A fitted model's guesses for possibly hypothetical materials (not calculations):

At the ML-r²SCAN level, LaCuSb [C2/m] shows a reflectance (650 nm) of 46.9 %.